## Sn2MoO7 (P2_1/c, #14)
ML-r2SCAN results
estimated direct band gap with SOC: 1.93 eV

## InTaS2F4 (P-421m)
ML-r²SCAN+rVV10 results
estimated direct band gap with SOC: 2.42 eV